Formula  Space group  Method  Predicted least direct gap with spin-orbit coupling [eV]
monoclinic Ag₂BeSnTeSe₃  P2, #3  ML-HSE06  0.92
rhombohedral Cs₄₅Ti₃O₂₈  R3, #146  ML-r2SCAN+U  0.49
Ca2TiPtCl12  R-3  ML-GW (G₀W₀@r2SCAN)  3.97
triclinic N₄H₁₀Sb  P1̄, #2  ML-r2SCAN+rVV10  1.72
Hf3As2P4O21  Pa-3  ML-HSE06  6.11
orthorhombic Lu₂MoO₆  P2₁2₁2₁, #19  ML-r²SCAN  3.07
Cs3BiSb6Te8Se4  P21/c  ML-HSE06  0.94
triclinic Nb₂SiGeBi₂O₁₂  P1, #1  ML-HSE06  3.96
tetragonal Na₂ZnSiTe₄  I4̄, #82  ML-r2SCAN+rVV10  1.96
monoclinic Sr₃Ca₅GeH₄Br₈  C2/m, #12  ML-r2SCAN+rVV10  1.85
monoclinic LiCuPaSe₃  P2₁/m, #11  ML-r²SCAN  0.36
rhombohedral BaPt(AcO₃)₂  R3̄, #148  ML-r²SCAN  2.62